Estimated by a model fitted to DFT

Crystal  Method  Remark  Result
P6₃/mmc Ru(101̄0)/R3̄c InF₃(112̄0) stack  ML-predicted r2SCAN+rVV10  this method failed a lab check: work of separation  work of separation per unit area 1.37 J/m2
YF₃(001)/Na(110) interface  ML-predicted r2SCAN+rVV10  this method failed a lab check: a work of adhesion's change between two substrates  interface separation energy 0.66 J/m2
Pm3̄m Ni₃Si(111)/I4̄2d ZnSnAs₂(110) stack  ML-predicted r2SCAN+rVV10  this method failed a lab check: work of separation  work of separation per unit area 2 J/m2
Fm3̄m PaN(100)/C2/c LiTa₃O₈(010) stack  ML-predicted r2SCAN+rVV10  this method failed a lab check: work of separation  work of separation per unit area 2.71 J/m2